Surrogate-model predictions for real and hypothetical materials (not calculations):

Formula & Space group & Method & Remark & Result \\
\hline
Cu$_{4}$Au$_{5}$In & P4/mmm, #123 & ML-r²SCAN & - & E$_{f}$ -0.05 eV per atom \\
Al$_{0.46}$Mg$_{0.39}$Hf$_{0.15}$O$_{x}$ glass & - & ML-r²SCAN+rVV10 & a learned potential made the glass & Young modulus 139 GPa \\